According to ML-r²SCAN with HSE06 band edges, a Gd-on-Zn substitution (Gd_{Zn}) in Zn₄MgS₅ (P3m1) (remark: further charges may be stable; 4f levels left out) has a transition level above valence band (+1/0) of 3.35 eV.
According to ML-r²SCAN+rVV10, amorphous Ni80Al20 oxide (remark: a learned potential made the glass) has a formation energy of -1.88 eV/atom.